Estimates, from a fitted model

Each compound, then its ML-estimated elastic constant C44 [GPa]
Tl₂MoS₄: 8.8
Se₀.₇₂S₀.₀₈Ta₆.₃₂Ru₀.₈₈: 95
CaPbO3: 58
CrGe₂: 82
Ca₃Cd₃AsBr₉: 10.8
Pd3Ga: 80